Values estimated by a neural network (not simulated directly)

Within ML-HSE06, Al on O's site in DyOF in R-3m (remark: further charges may be stable; 4f levels left out) is found to have a transition level above valence band (+1/0) of 4.57 eV.

Within ML-r²SCAN+rVV10 with HSE06 band edges, selenium on the gallium site (SeGa) in Ga2S2Se in Cc (remark: further charges may be stable) is found to have a transition level above valence band (+1/0) of 0.82 eV.

An oxygen interstitial (O_i) in Bi14O36S5 in C2 was studied in ML-r²SCAN with HSE06 band edges (remark: further charges may be stable), where its transition level above valence band (+1/0) equals 0.88 eV.

N on Ge's site in BaBe3Ge4N6O2 in I-42d was studied in ML-HSE06 (remark: further charges may be stable), where its transition level above valence band (+1/0) equals 1.39 eV.

A chlorine-for-oxygen substitution (ClO) in As3CsO8 in C2/c was studied in ML-r²SCAN with HSE06 band edges (remark: further charges may be stable), where its transition level above valence band (+1/0) equals 3.41 eV.

Si on Al's site in ZnAl10O16 in R3m was studied in ML-HSE06 (remark: further charges may be stable), where its transition level above valence band (+1/0) equals 6.36 eV.

An iron-for-magnesium substitution (FeMg) in AlMgO5Ta in C2/c was studied in ML-r²SCAN with HSE06 band edges (remark: further charges may be stable), where its transition level above valence band (+1/0) equals 3.32 eV.

Within ML-HSE06, a titanium-for-silicon substitution (TiSi) in wadeite-type K2O9Si4 (remark: further charges may be stable) is found to have a transition level above valence band (+1/0) of 0.80 eV.

S on N's site in AlN in Fm-3m was studied in ML-HSE06 (remark: further charges may be stable), where its transition level above valence band (+1/0) equals 5.66 eV.

Within ML-DD-RSH-CAM, a silicon-for-gallium substitution (SiGa) in chalcopyrite AlGaN2 (remark: further charges may be stable) is found to have a transition level above valence band (+1/0) of 4.83 eV.

A niobium-for-thorium substitution (NbTh) in Mo4O16Rb4Th in C2/c was studied in ML-DD-RSH-CAM (remark: further charges may be stable), where its transition level above valence band (+1/0) equals 4.62 eV.

Within ML-DD-RSH-CAM, a vacancy on the nitrogen sublattice (VN) in wurtzite-derived Mg2N3P (remark: further charges may be stable) is found to have a transition level above valence band (+1/0) of 4.04 eV.

F on O's site in Sr2TmSbO6 in P21/c was studied in ML-DD-RSH-CAM (remark: further charges may be stable; 4f levels left out), where its transition level above valence band (+1/0) equals 5.93 eV.

A tin interstitial (Sn_i) in Ga2P4SnZn in I-4 was studied in ML-r²SCAN+rVV10 with HSE06 band edges (remark: further charges may be stable), where its transition level above valence band (+1/0) equals 1.22 eV.

An oxygen-for-phosphorus substitution (OP) in AgIn3P2Se2 in P-4m2 was studied in ML-HSE06 (remark: further charges may be stable), where its transition level above valence band (+1/0) equals 0.89 eV.

A tin-for-scandium substitution (SnSc) in La3ScSe6 in Cmc21 was studied in ML-HSE06 (remark: further charges may be stable), where its transition level above valence band (+1/0) equals 1.48 eV.

A gold-for-sulfur substitution (AuS) in AlS in Pnnm was studied in ML-HSE06 (remark: further charges may be stable), where its transition level above valence band (+1/0) equals 1.06 eV.

A molybdenum-for-vanadium substitution (Mo_V) in O4VY in Cmcm was studied in ML-HSE06 (remark: further charges may be stable), where its transition level above valence band (+1/0) equals 4.13 eV.

A gallium interstitial (Ga_i) in Ga7N8Sc in Cm was studied in ML-HSE06 (remark: further charges may be stable), where its transition level above valence band (+1/0) equals 3.35 eV.

Ti vacancy in GeTiO4 in P2/c was studied in ML-r²SCAN with HSE06 band edges (remark: further charges may be stable), where its transition level above valence band (+1/0) equals 1.44 eV.

A vacancy on the tin sublattice (VSn) in Au4Hf3Sn4 in Cm was studied in ML-HSE06 (remark: further charges may be stable), where its transition level above valence band (+1/0) equals 0.24 eV.

A fluorine-for-oxygen substitution (FO) in O8SiZr3 in I-42m was studied in ML-r²SCAN with HSE06 band edges (remark: further charges may be stable), where its transition level above valence band (+1/0) equals 4.96 eV.

Within ML-HSE06, a niobium-for-hafnium substitution (NbHf) in HfO4Ti in P-1 (remark: further charges may be stable) is found to have a transition level above valence band (+1/0) of 3.73 eV.

A fluorine-for-selenium substitution (FSe) in BRbSe3 in P21/c was studied in ML-r²SCAN+rVV10 with HSE06 band edges (remark: further charges may be stable), where its transition level above valence band (+1/0) equals 0.82 eV.

A fluorine-for-oxygen substitution (FO) in CaO6Sb2 in P42/mnm was studied in ML-r²SCAN with HSE06 band edges (remark: further charges may be stable), where its transition level above valence band (+1/0) equals 2.98 eV.

Within ML-r²SCAN with HSE06 band edges, a lithium-for-beryllium substitution (LiBe) in As4Be2GeSi in I-4 (remark: further charges may be stable) is found to have a transition level above valence band (+1/0) of 0.01 eV.

Tungsten on the erbium site (WEr) in BrErO4W in P-1 was studied in ML-r²SCAN with HSE06 band edges (remark: further charges may be stable; 4f levels left out), where its transition level above valence band (+1/0) equals 1.86 eV.

Within ML-HSE06, O vacancy in Sc4Cr3W3O24 in Pbcn (remark: further charges may be stable) is found to have a transition level above valence band (+1/0) of 3.79 eV.

Tellurium on the cadmium site (TeCd) in BeCd3Te4 in P-43m was studied in ML-DD-RSH-CAM (remark: further charges may be stable), where its transition level above valence band (+1/0) equals 0.58 eV.

Within ML-r²SCAN with HSE06 band edges, a vacancy on the selenium sublattice (VSe) in FSeY in P4/nmm (remark: further charges may be stable) is found to have a transition level above valence band (+1/0) of 1.92 eV.

Within ML-DD-RSH-CAM, a bromine-for-oxygen substitution (BrO) in Bi2O10Se3 in C2/c (remark: further charges may be stable) is found to have a transition level above valence band (+1/0) of 3.37 eV.

An aluminum-for-silicon substitution (AlSi) in Ga3O14SbSi2Sr3 in P321 was studied in ML-r²SCAN with HSE06 band edges (remark: further charges may be stable), where its transition level above valence band (+1/0) equals 0.68 eV.